In place of calculations or measurements, all entries below give a machine-learned model's estimate of what the named method would yield. Some random noise has been added.

The estimated hybrid DFT (HSE06) number for the pairing energy (positive means attraction) for neutral pair from neutral constituents of the complex formed by a H interstitial and Mo replacing Zn in cubic ZnTe is 1.87 eV.
For the association energy (> 0 is attractive) for neutral pair from neutral constituents for the Y–Li complex (Y_Sr–Liᵢ) in antiferrodistortive SrTiO₃, the estimated hybrid DFT (HSE06) value is 0.74 eV.
With estimated hybrid DFT (HSE06), the binding energy for neutral pair from neutral constituents (energy cost of separating the pair) for a Sb_O-Hf_Ti pair in anatase titanium(IV) oxide (I4₁/amd, #141) is about -0.37 eV.
Going by estimated hybrid DFT (HSE06), the binding energy (positive if they attract) (between neutral defects) for the S–Zr complex ($\mathrm{S_{i}}$–$\mathrm{Zr_{Ga}}$) in CuAu-I ordered In$_{0.5}$Ga$_{0.5}$As (ordered arrangement of the alloy atoms) should be 1.3 eV.
According to estimated hybrid DFT (HSE06), the complex binding energy (neutral defects, positive = bound) for a Fe–Ru defect pair (Fe_i–Ru_In) in bixbyite In2O3 (Ia-3, no. 206) equals about 1.0 eV.
